## SbY electrode on a-ZrO2
ML-DFT (r2SCAN) results
remark: a learned potential made the glass
unrelaxed work of separation: 2.0 J/m²

## Ru3Mn electrode on a-HfSiO4
ML-DFT (r2SCAN) results
remark: a learned potential made the glass
unrelaxed work of separation: 1.2 J/m²

## Co3Rh on amorphous HfO2 with 2 O/nm² between them
ML-DFT (r2SCAN) results
remark: a learned potential made the glass
unrelaxed work of separation: 2.3 J/m²

## BaCu on amorphous Al2O3
ML-DFT (r2SCAN) results
remark: a learned potential made the glass
unrelaxed work of separation: 2.1 J/m²

## crystalline Hf3MoC4 electrode on a-HfO2
ML-DFT (r2SCAN) results
remark: a learned potential made the glass
unrelaxed work of separation: 2.0 J/m²

## Ta3Re electrode on a-ZrO2
ML-DFT (r2SCAN) results
remark: a learned potential made the glass
unrelaxed work of separation: 3.7 J/m²

## Lu3Pt on amorphous HfSiO4
ML-DFT (r2SCAN) results
remark: a learned potential made the glass
unrelaxed work of separation: 2.9 J/m²

## Tl3Al electrode on a-Al2O3
ML-DFT (r2SCAN) results
remark: a learned potential made the glass
unrelaxed work of separation: 0.5 J/m²

## V3Pd on amorphous ZrO2
ML-DFT (r2SCAN) results
remark: a learned potential made the glass
unrelaxed work of separation: 3.1 J/m²

## Zn3Y electrode on a-ZrO2
ML-DFT (r2SCAN) results
remark: a learned potential made the glass
unrelaxed work of separation: 2.6 J/m²

## OsPd electrode on a-HfO2
ML-DFT (r2SCAN) results
remark: a learned potential made the glass
unrelaxed work of separation: 1.3 J/m²

## Co3Fe electrode on a-SiO2
ML-DFT (r2SCAN) results
remark: a learned potential made the glass
unrelaxed work of separation: 1.1 J/m²

## RuTa electrode on a-SiO2
ML-DFT (r2SCAN) results
remark: a learned potential made the glass
unrelaxed work of separation: 1.7 J/m²

## Sb3Ir electrode on a-HfO2
ML-DFT (r2SCAN) results
remark: a learned potential made the glass
unrelaxed work of separation: 0.3 J/m²

## Re on amorphous HfO2
ML-DFT (r2SCAN) results
remark: a learned potential made the glass
unrelaxed work of separation: 2.7 J/m²

## Tc3Ti electrode on a-ZrO2, with 7 O/nm² at the interface
ML-DFT (r2SCAN) results
remark: a learned potential made the glass
unrelaxed work of separation: 3.4 J/m²

## crystalline Pb3Cd electrode on a-Al2O3
ML-DFT (r2SCAN) results
remark: a learned potential made the glass
unrelaxed work of separation: 0.3 J/m²

## InOs electrode on a-Al2O3
ML-DFT (r2SCAN) results
remark: a learned potential made the glass
unrelaxed work of separation: 0.5 J/m²

## largely disordered BeIr electrode on a-Al2O3
ML-DFT (r2SCAN) results
remark: a learned potential made the glass
unrelaxed work of separation: 2.7 J/m²

## Os3Ni electrode on a-Al2O3
ML-DFT (r2SCAN) results
remark: a learned potential made the glass
unrelaxed work of separation: 1.7 J/m²

## BaGa on amorphous ZrO2
ML-DFT (r2SCAN) results
remark: a learned potential made the glass
unrelaxed work of separation: 2.4 J/m²

## Fe3Ti electrode on a-HfO2, with 4.5 O/nm² at the interface
ML-DFT (r2SCAN) results
remark: a learned potential made the glass
unrelaxed work of separation: 3.6 J/m²

## Pt3Y electrode on a-SiO2
ML-DFT (r2SCAN) results
remark: a learned potential made the glass
unrelaxed work of separation: 1.2 J/m²

## Bi3Lu electrode on a-HfSiO4, with 2 O/nm² at the interface
ML-DFT (r2SCAN) results
remark: a learned potential made the glass
unrelaxed work of separation: 1.5 J/m²